Neural-network predictions for real and hypothetical materials

[ML-r²SCAN] potassium lead nitride KPbN₃ (Pnma): refractive index anisotropy (Δn) = 0.761
[ML-r2SCAN+U+rVV10 and HSE06] CoBrCl (Pmmm): refractive index anisotropy (Δn) = 0.203
[ML-r²SCAN] LiCuCO₃ (Pmn2₁): refractive index anisotropy (Δn) = 0.290
[ML-HSE] strontium lanthanum chromium oxide SrLaCr₂O₆ (Pmn2₁): refractive index anisotropy (Δn) = 0.380